Estimates from a network trained on simulations for real and hypothetical materials (not calculations)

Ag9Au17Bi in Imm2, orthorhombic
functional: ML-DFT (PBEsol)
bulk modulus: 142 GPa